# Properties predicted by machine learning for known or invented materials (not first-principles results)

Cl5In4Tl (121) surface (space group #87), from the bulk band edges by ML-HSE => ionisation energy 5.00 eV
BaCuO10Ti4 (001) surface (space group #130), from the bulk band edges by ML-HSE => ionisation energy 5.62 eV
K2PbS4Th (001) surface (space group #4), from the bulk band edges by ML-r²SCAN+rVV10 => ionisation energy 3.46 eV
CaO8PbW2 (211) surface (space group #82), from the bulk band edges by ML-r²SCAN => ionisation energy 7.20 eV
CuLa2O6Ru (10-11) surface (space group #148), from the bulk band edges by ML-r²SCAN => ionisation energy 3.66 eV
GeO7Ta2 (001) surface (space group #2), from the bulk band edges by ML-HSE => ionisation energy 9.18 eV
Ba2NO3Ta (010) surface (space group #71), from the bulk band edges by ML-HSE => ionisation energy 3.33 eV
BiNaO4 (001) surface (space group #14), from the bulk band edges by ML-HSE => ionisation energy 6.90 eV
Ag2Co3O14P4 (001) surface (space group #2), from the bulk band edges by ML-r²SCAN+U => ionisation energy 6.47 eV
NiH10C6O6 (001) surface (space group #5), from the bulk band edges by ML-HSE => ionisation energy 6.33 eV
Na2Rb2SeTe (001) surface (space group #99), from the bulk band edges by ML-r²SCAN+rVV10 => ionisation energy 3.03 eV
AsBa4OSb (105) surface (space group #107), from the bulk band edges by ML-r²SCAN => ionisation energy 2.31 eV